Machine-learning estimates, not calculations

surrogate r2SCAN+rVV10 run on MoGe2(101) [Pnma] grown on HgCdTe2(100) [P-4m2] [zincblende (110)] (remark: this method failed a lab check: work of separation) finished: work of separation = 1.1 J/m²
surrogate r2SCAN+rVV10 run on Ru2B3(10-12) [P6_3/mmc] grown on NaInS2(10-14) [R-3m] (remark: this method failed a lab check: work of separation) finished: work of separation = 1.29 J/m²
surrogate r2SCAN+rVV10 run on CuPd(110)/Ta2O5(111) (remark: this method failed a lab check: a work of adhesion's change between two substrates) finished: work of separation = 1.09 J/m²
surrogate r2SCAN+rVV10 run on YbSi2(10-11) [P6/mmm] grown on LaPt2(110) [Fd-3m] finished: work of separation = 2.57 J/m²
surrogate r2SCAN+rVV10 run on ZrS(001) [P4/nmm] grown on BaF2(111) [Fm-3m] (remark: this method failed a lab check: work of separation) finished: work of separation = 0.78 J/m²
surrogate r2SCAN+rVV10 run on I4/mcm Fe2B(001) on I4/m Ti5Se4(100) finished: work of separation = 2.11 J/m²
surrogate r2SCAN+rVV10 run on TbTe(100) [Fm-3m] grown on SrCuAs(0001) [P6_3/mmc] (remark: this method failed a lab check: work of separation) finished: work of separation = 0.64 J/m²
surrogate r2SCAN+rVV10 run on Sc3InN(110) [Pm-3m] grown on NdSb(100) [Fm-3m] finished: work of separation = 1.34 J/m²
surrogate r2SCAN+rVV10 run on LiZn(100) [Fd-3m] grown on Cr3Si(110) [Pm-3n] finished: work of separation = 3.27 J/m²
surrogate r2SCAN+rVV10 run on ThOS(001) [P4/nmm] grown on PrOCl(001) [P4/nmm] finished: work of separation = 0.98 J/m²
surrogate r2SCAN+rVV10 run on V(100) [Im-3m] grown on NbAu2(10-11) [P6/mmm] finished: work of separation = 3.7 J/m²
surrogate r2SCAN+rVV10 run on TiRe(100) [Pm-3m] grown on BiSe2(10-1) [C2/m] (remark: this method failed a lab check: work of separation) finished: work of separation = 3.37 J/m²
surrogate r2SCAN+rVV10 run on MoO2(100) [P2_1/c] grown on Sr4As2O(101) [I4/mmm] (remark: this method failed a lab check: work of separation) finished: work of separation = 1.48 J/m²
surrogate r2SCAN+rVV10 run on TbMg(100) [Pm-3m] grown on AgScSe2(10-14) [P-3m1] (remark: this method failed a lab check: work of separation) finished: work of separation = 2.21 J/m²
surrogate r2SCAN+rVV10 run on ScAl3(111) [Pm-3m] grown on Pt(110) [Fm-3m] finished: work of separation = 4.81 J/m²
surrogate r2SCAN+rVV10 run on TeO3(01-12) [R-3c] grown on Sr3SiO(010) [Pnma] finished: work of separation = 5.09 J/m²
surrogate r2SCAN+rVV10 run on I41/amd TbPO4(100) on P-3m1 PtS2(0001) finished: work of separation = 0.38 J/m²
surrogate r2SCAN+rVV10 run on Im-3m W(110) on R-3m Ca2AsI(10-14) (remark: this method failed a lab check: work of separation) finished: work of separation = 1.46 J/m²
surrogate r2SCAN+rVV10 run on WC(10-10) [P-6m2] grown on Ba2ZnBi2(010) [Ibam] (remark: this method failed a lab check: work of separation) finished: work of separation = 1.26 J/m²
surrogate r2SCAN+rVV10 run on VP(10-10) [P6_3/mmc] grown on NaScO2(10-14) [R-3m] (remark: this method failed a lab check: work of separation) finished: work of separation = 0.52 J/m²
surrogate r2SCAN+rVV10 run on V(110) [Im-3m] grown on Fe(100) [Im-3m] finished: work of separation = 5.38 J/m²
surrogate r2SCAN+rVV10 run on VNi3(101) [I4/mmm] grown on Bi2O2Se(112) [I4/mmm] (remark: this method failed a lab check: work of separation) finished: work of separation = 3.13 J/m²
surrogate r2SCAN+rVV10 run on Ti5Te4(110) [I4/m] grown on TaO2(110) [P4_2/mnm] finished: work of separation = 1.28 J/m²
surrogate r2SCAN+rVV10 run on HfRu(111) [Pm-3m] grown on PbTiO3(100) [P4mm] (remark: this method failed a lab check: work of separation) finished: work of separation = 2.67 J/m²